| Crystal | Symmetry | Functional | Strongest infrared line wavenumber [cm-1] |
|---|---|---|---|
| MnSrF4 | P-1 | ML-r²SCAN+U and HSE06 | 268 |
| O$_{4}$RhSb | #30 | ML-r²SCAN and HSE06 | 590 |